Ba2PtPdGa6 in R-3m / ML-DFT (r2SCAN) / ρλ along the worst axis 39.0 ×10⁻¹⁶ Ω m²